Machine-learning estimates, not calculations

{"compound": "film of Na(110) on TiAl-terminated antiperovskite-type Ti3AlN(111)", "method": "surrogate r2SCAN+rVV10", "remark": "this method has passed no lab check, and failed one on pairs that react", "work of interfacial separation per unit area [J/m^2]": 1.23}
{"compound": "P63/mmc YSF(10-10) on P4/nmm LaSF(001)", "method": "surrogate r2SCAN+rVV10", "interface separation energy [J/m^2]": 0.48}
{"compound": "YB2(10-11)/TiSe(10-10)", "method": "surrogate r2SCAN+rVV10", "interface separation energy [J/m^2]": 1.69}
{"compound": "P-62m TaN(11-20) on P-3m1 Mg3Sb2(10-11)", "method": "surrogate r2SCAN+rVV10", "remark": "this method failed a lab check: work of separation", "interface separation energy [J/m^2]": 1.11}
{"compound": "Ni(100)/β-MoTe2(001)", "method": "surrogate r2SCAN+rVV10", "interface separation energy [J/m^2]": 1.67}
{"compound": "MgCu2(100)/TiW(110) [bcc (110)]", "method": "surrogate r2SCAN+rVV10", "interface separation energy [J/m^2]": 3.26}
{"compound": "WC(10-10)/KPrO2(10-14)", "method": "surrogate r2SCAN+rVV10", "remark": "this method failed a lab check: work of separation", "interface separation energy [J/m^2]": 0.96}
{"compound": "Ag3AsS4(010)/Ca2PI(0001)", "method": "surrogate r2SCAN+rVV10", "interface separation energy [J/m^2]": 0.24}
{"compound": "Ni3B(001)/NiSi(001)", "method": "surrogate r2SCAN+rVV10", "interface separation energy [J/m^2]": 5.2}
{"compound": "Mg(10-10)/LaGa2(10-11)", "method": "surrogate r2SCAN+rVV10", "interface separation energy [J/m^2]": 1.5}
{"compound": "Zr3Te(101)/VB(001)", "method": "surrogate r2SCAN+rVV10", "interface separation energy [J/m^2]": 3.68}
{"compound": "CdCN2(11-20)/Cs2HgO2(110)", "method": "surrogate r2SCAN+rVV10", "interface separation energy [J/m^2]": 0.75}
{"compound": "Y2Si2O7(110)/InSe(0001) (P6_3/mmc)", "method": "surrogate r2SCAN+rVV10", "interface separation energy [J/m^2]": 0.4}
{"compound": "RuAl(110)/CaO2(001)", "method": "surrogate r2SCAN+rVV10", "remark": "this method failed a lab check: work of separation", "interface separation energy [J/m^2]": 5.63}
{"compound": "Ta2Si(211)/TiAl3(001)", "method": "surrogate r2SCAN+rVV10", "interface separation energy [J/m^2]": 3.83}
{"compound": "Fd-3m TiW(110) [bcc (110)] on Pnma Ir2Si(010)", "method": "surrogate r2SCAN+rVV10", "interface separation energy [J/m^2]": 6.03}